Surrogate-model predictions:

Calculations on H at an interstitial site in hexagonal tungsten molybdenum selenide (W2MoSe6) [P-6m2, hexagonal] with ML-r2SCAN+rVV10 with HSE06 band edges (remark: further charges may be stable) yield a transition level below conduction band (0/-1) of 0.07 eV.
Calculations on Lu2SiSe [I41/amd] with ML-r2SCAN+rVV10 yield a density of 8.27 g/cm³.
With ML-r2SCAN meta-GGA, we obtain for tetragonal titanium niobium copper arsenide (TiNbCu2As2) [P42/mcm, tetragonal] a permittivity at 633 nm (ε2) of 19.2.
Calculations on BaSrSc2F10 [I4/mmm] with ML-r2SCAN shifted to the HSE06 gap yield a refractive index at 589 nm (along c) of 1.55.
With ML-r2SCAN meta-GGA, we obtain for monoclinic intermetallic Ca2PtAg [P21/m, monoclinic] an interband ε2 (1 eV) of 16.2.
With ML-r2SCAN+U, we obtain for trigonal LaCoSO6 [P312, trigonal] a largest longitudinal g of 28 mV m/N.
Calculations on melt-quenched amorphous Si28.9Sc11.8O27.3N32.1 with ML-r2SCAN with HSE06's shift (remark: a learned potential made the glass; this method failed a lab check) yield a refractive index at 633 nm of 1.974.
With ML-r2SCAN meta-GGA, we obtain for the (112) surface of tetragonal cesium potassium magnesium fluoride (CsK5Mg6F18) [P4/mmm, tetragonal] an estimated gap at face of 6.88 eV.